Surrogate-model predictions

{"compound": "polar orthorhombic HfO2", "system": "one Ni atom in place of a host Hf atom and substitutional Te on the O site side by side", "method": "estimated HSE06", "binding energy of the pair in charge state +2 [eV]": 3.35}